README: all listed values are machine-learned estimates of what the stated method would give and should not be cited as calculations or measurements. Some random noise has been added.

According to ML-estimated r2SCAN, the interfacial dopant segregation energy for interstitial Mn placed at the Er3Si5-on-Si(110) interface (remark: an idealized interface) equals about -2.3 eV.
With the ML-estimated HSE06 functional, the pairing energy (isolated neutral defects minus neutral pair, positive if bound) for the 1NN complex of the Sb_F substitutional defect with the W interstitial in CaF2 (Fm-3m) works out to 4.3 eV.
In this work, the defect-defect binding energy for the 1NN complex of In at a site normally held by Ge with one Mn atom in place of a host Ge atom in SiGe, ordered as zinc blende (the real alloy is random) (remark: all defects neutral) at the ML-estimated HSE06 level is about 0.7 eV.
With ML-estimated HSE06, the defect binding energy (pair and separate parts all uncharged, positive means bound) for substitutional Pt on the Si site adjacent to an extra Li atom between lattice sites in SiGe is 2.01 eV.
The value we adopt for the ML-estimated HSE06 binding energy (cost of moving the two defects far apart, all species neutral) of a pair of adjacent defects in SiGe (F-43m) comprising the Mn-on-Ge substitution and interstitial Hf is about 2.84 eV.
With ML-estimated r2SCAN, the interfacial segregation energy (energy at the preferred interface site, taking the semiconductor interior as zero) for one Te atom in place of a host Si atom at the Si(001) face beneath a layer of amorphous AlO1.29N0.14 (remark: an idealized interface; a learned potential made the glass) is -1.3 eV.
As for one H atom in place of a host N atom with substitutional Mo on the B site as its nearest neighbour in bulk hexagonal BN, the binding energy (cost of moving the two defects far apart, all species neutral) with ML-estimated HSE06 comes out at about 4.3 eV.
Note on corundum-type Al2O3(11-20) coated with Pt(111), with 0.27 ML of Ti at the boundary (remark: not checked against measurements): film-substrate work of separation (including relaxation, with the impurity remaining on the surface where it is more stable) with ML-estimated r2SCAN is about 1.5 J/m2.
ML-estimated r2SCAN+rVV10 relaxed work of adhesion for B-ended ZrB2(0001) (aluminium diboride structure) coated with NiAl(110), with Cl impurities at 9.2e14 cm⁻² at the boundary (remark: this method has passed no lab check, and failed one on pairs that react): 0.6 J/m².
Property: interfacial dopant segregation energy; system: Se substituting for Si at the interface between Sr and Si(001) (remark: an idealized interface); ML-estimated r2SCAN value: -2.39 eV.
In the ML-estimated r2SCAN description of Sn(100) on rock salt-type LiF(001) with 5.6 atoms of O per square nanometre where the two meet (remark: not checked against measurements), the relaxed work of adhesion is about 0.0 J/m².
Note that the ML-estimated r2SCAN segregation energy (minimum dopant energy over interface sites minus its energy within the semiconductor) for the Al_Ge substitutional defect at the Ge(001) face beneath a layer of ZrSi2 (C49) (remark: an idealized interface) is -0.9 eV.
Entry for a single H interstitial at the boundary between SiGe(110) and a film of WSi2 (MoSi2 type) (remark: an idealized interface): ML-estimated r2SCAN interface segregation energy (lowest-energy interface site minus semiconductor bulk site) = -1.5 eV.
The relaxed work of separation (impurity left on the energetically preferred surface) that ML-estimated r2SCAN assigns to Ag(001) on Sc2O3(110) (bixbyite structure) with O at 8.1 atoms per nm² trapped beneath the film (remark: not checked against measurements) is 0.69 J/m².
Here the work of separation (relaxed, with the impurity staying on whichever surface gives the lower energy) for an overlayer of Au(111) on TiSi(001) (FeB structure) with 14.9 B atoms per square nanometre at the buried interface (remark: this method has passed no lab check, and failed one on pairs that react) is given by ML-estimated r2SCAN+rVV10 as 1.5 J/m².
Method: ML-estimated HSE06; property: neutral binding energy (referenced to the two isolated neutral defects, positive if pairing is favoured); structure: the first-neighbour pair formed by Pt on the Ge sublattice and the Sn-on-Si substitution in SiGe (F-43m); value: about 0.02 eV.
The value we adopt for the ML-estimated HSE06 total binding energy (energy released on assembling the neutral cluster from isolated neutral defects) of a single Te2NV defect in germanium is 6.7 eV.
